{"formula": "Mg8Ni2Pt", "sg": "Immm", "xc": "ML-r2SCAN", "rms Fermi velocity [×10⁵ m/s]": 6.7}
{"formula": "Ir3SbSe2", "sg": "Cmcm, orthorhombic", "xc": "ML-r²SCAN+rVV10", "interband ε2 (0.5 eV)": 49}